Estimates from a network trained on simulations for materials that may not exist:

Formula  Symmetry  System  Theory  Formation energy [eV]
CoCr2O7  P21/c, No. 14  neutral vacancy on the cobalt sublattice, Co-rich  ML-r2SCAN  4.94
BaMn2O4  P21/c, No. 14  neutral vacancy on the barium sublattice, Ba-rich  ML-r2SCAN  7.49
LiGeTe  R-3m, No. 166  neutral vacancy on the tellurium sublattice, Te-rich  ML-r2SCAN  1.81
Lu7As3Se6  P-31m, No. 162  neutral vacancy on the selenium sublattice, Se-rich  ML-r2SCAN  4.50
Ca7ZrN6  Pbcn, No. 60  neutral vacancy on the nitrogen sublattice, N-rich  ML-r2SCAN  3.28
NiAu2GeO4  P2/c  neutral Au vacancy, Au-rich  ML-r2SCAN  0.39
Cr2GaN  P63/mmc  neutral Ga vacancy, Ga-rich  ML-r2SCAN  1.56
Ti3N4  Pnma  neutral Ti vacancy, Ti-rich  ML-r2SCAN  7.51
Tm7Sc7VWN16  P21/c, No. 14  neutral vacancy on the nitrogen sublattice, N-rich  ML-r2SCAN  3.20
Mn3B7O13Cl  F-43c, No. 219  neutral vacancy on the boron sublattice, B-rich  ML-r2SCAN  7.54
WMo2Ir3Pd3  Pbcm  neutral Ir vacancy, Ir-rich  ML-r2SCAN  2.57
ScAg2  I4/mmm  neutral Ag vacancy, Ag-rich  ML-r2SCAN  1.26
Cd3Cr9S16  Cmc21  neutral Cd vacancy, Cd-rich  ML-r2SCAN+rVV10  1.59
NaAgZrS3  P21/m, No. 11  neutral vacancy on the sulfur sublattice, S-rich  ML-r2SCAN+rVV10  1.75
MnGa2S4  I-4  neutral Ga vacancy, Ga-rich  ML-r2SCAN  4.65
LaBiRuO5  Pbcn, No. 60  neutral vacancy on the oxygen sublattice, O-rich  ML-r2SCAN+rVV10  3.27
Ba3Ga4Ag4  Imm2, No. 44  neutral vacancy on the silver sublattice, Ag-rich  ML-r2SCAN  0.57
K5SnBr4  C2/m, No. 12  neutral vacancy on the bromine sublattice, Br-rich  ML-r2SCAN+rVV10  4.03
Al2SiTe  I-42d, No. 122  neutral vacancy on the tellurium sublattice, Te-rich  ML-r2SCAN+rVV10  3.94
Ca7CuO8  P4/mmm, No. 123  neutral vacancy on the calcium sublattice, Ca-rich  ML-r2SCAN+U  7.41
Ba2ZrFe5MoO12  P-1, No. 2  neutral vacancy on the molybdenum sublattice, Mo-rich  ML-r2SCAN  2.49
Fe3CoB4  Pmn21, No. 31  neutral vacancy on the iron sublattice, Fe-rich  ML-r2SCAN  1.50
GaBi5  P6/mmm, No. 191  neutral vacancy on the gallium sublattice, Ga-rich  ML-r2SCAN  0.00
BiVO4  C2, No. 5  neutral vacancy on the oxygen sublattice, O-rich  ML-r2SCAN  3.87